Properties predicted by machine learning for materials that may not exist

1. Mg2GeSe4 in Pnma, N on Se's site, in the growth that favours it most: ML-r2SCAN with HSE06 band edges (remark: further charges may be stable) formation energy (charge 0, Fermi level at VBM) 3.09 eV
2. MgZnS2 in P-4m2, Ba on Zn's site, in the growth that favours it most: ML-r2SCAN with HSE06 band edges (remark: further charges may be stable) formation energy (charge 0, Fermi level at VBM) 1.98 eV
3. CaHg2N2 in P-3m1, Li on Ca's site, in the growth that favours it most: ML-r2SCAN with HSE06 band edges (remark: further charges may be stable) formation energy (charge 0, Fermi level at VBM) 1.69 eV
4. CdSbAs in C2, No. 5, vacant antimony site, optimal growth conditions for forming the defect: ML-r2SCAN+rVV10 with HSE06 band edges (remark: further charges may be stable) formation energy (charge 0, Fermi level at VBM) 1.46 eV
5. Sr2Al2O5 in Ima2, No. 46, substitutional nitrogen on the oxygen site, optimal growth conditions for forming the defect: ML-r2SCAN with HSE06 band edges (remark: further charges may be stable) formation energy (charge 0, Fermi level at VBM) 1.95 eV
6. GaBF6 in R-3, No. 148, hydrogen interstitial, optimal growth conditions for forming the defect: ML-r2SCAN with HSE06 band edges (remark: further charges may be stable) formation energy (charge 0, Fermi level at VBM) 3.23 eV
7. BaMg2S3 in P-3m1, No. 164, magnesium-on-barium antisite, optimal growth conditions for forming the defect: ML-r2SCAN with HSE06 band edges (remark: further charges may be stable) formation energy (charge 0, Fermi level at VBM) 0.06 eV
8. ScGa3O6 in Cm, No. 8, hydrogen interstitial, optimal growth conditions for forming the defect: ML-r2SCAN with HSE06 band edges (remark: further charges may be stable) formation energy (charge 0, Fermi level at VBM) 2.16 eV
9. BiInSe3 in Pnma, No. 62, vacant indium site, optimal growth conditions for forming the defect: ML-r2SCAN+rVV10 with HSE06 band edges (remark: further charges may be stable) formation energy (charge 0, Fermi level at VBM) 1.77 eV
10. Er3CuSnS7 in P63, Sb on Sn's site, in the growth that favours it most: ML-r2SCAN with HSE06 band edges (remark: further charges may be stable) formation energy (charge 0, Fermi level at VBM) 1.06 eV
11. Sr5P8 in C2/m, As on P's site, in the growth that favours it most: ML-r2SCAN+rVV10 with HSE06 band edges (remark: further charges may be stable) formation energy (charge 0, Fermi level at VBM) 0.00 eV
12. barylite-1O (BaBe2Si2O7), substitutional aluminum on the beryllium site, optimal growth conditions for forming the defect: ML-r2SCAN with HSE06 band edges (remark: further charges may be stable) formation energy (charge 0, Fermi level at VBM) 2.83 eV
13. Mg4CdTe4Se in P321, No. 150, cadmium-on-magnesium antisite, optimal growth conditions for forming the defect: ML-r2SCAN+rVV10 with HSE06 band edges (remark: further charges may be stable) formation energy (charge 0, Fermi level at VBM) -0.01 eV
14. Ca4SnN4 in P21/c, Li on Ca's site, in the growth that favours it most: ML-r2SCAN with HSE06 band edges (remark: further charges may be stable) formation energy (charge 0, Fermi level at VBM) 2.01 eV
15. Ag2BeSiTe4 in I-42m, No. 121, beryllium-on-silicon antisite, optimal growth conditions for forming the defect: ML-r2SCAN+rVV10 with HSE06 band edges (remark: further charges may be stable) formation energy (charge 0, Fermi level at VBM) 0.98 eV
16. stannic selenide in P-3m1, No. 164, hydrogen interstitial, optimal growth conditions for forming the defect: ML-r2SCAN+rVV10 with HSE06 band edges (remark: further charges may be stable) formation energy (charge 0, Fermi level at VBM) 1.34 eV
17. CdN2 in P43212, No. 96, substitutional tellurium on the nitrogen site, optimal growth conditions for forming the defect: ML-r2SCAN with HSE06 band edges (remark: further charges may be stable) formation energy (charge 0, Fermi level at VBM) 3.46 eV
18. AgAl3As2Se2 in P-4m2, No. 115, substitutional carbon on the arsenic site, optimal growth conditions for forming the defect: ML-r2SCAN with HSE06 band edges (remark: further charges may be stable) formation energy (charge 0, Fermi level at VBM) 2.43 eV
19. ordered Hg0.25Cd0.75Se in P-43m, No. 215, copper interstitial, optimal growth conditions for forming the defect: ML-r2SCAN+rVV10 with HSE06 band edges (remark: further charges may be stable) formation energy (charge 0, Fermi level at VBM) 1.04 eV
20. Ag2CdZn3Ga2S8 in P1, Ni on Zn's site, in the growth that favours it most: ML-r2SCAN with HSE06 band edges (remark: further charges may be stable) formation energy (charge 0, Fermi level at VBM) 0.29 eV
21. AgCu3O2 in R-3m, interstitial H, in the growth that favours it most: ML-r2SCAN with HSE06 band edges (remark: further charges may be stable) formation energy (charge 0, Fermi level at VBM) 1.77 eV
22. LaAl3N4 in Cm, interstitial N, in the growth that favours it most: ML-r2SCAN with HSE06 band edges (remark: further charges may be stable) formation energy (charge 0, Fermi level at VBM) 2.59 eV
23. BeNiF6 in R-3m, No. 166, vacant fluorine site, optimal growth conditions for forming the defect: ML-r2SCAN with HSE06 band edges (remark: further charges may be stable) formation energy (charge 0, Fermi level at VBM) 1.10 eV
24. Ag2MgSiTeSe3 in Cm, No. 8, substitutional phosphorus on the silicon site, optimal growth conditions for forming the defect: ML-r2SCAN+rVV10 with HSE06 band edges (remark: further charges may be stable) formation energy (charge 0, Fermi level at VBM) 1.65 eV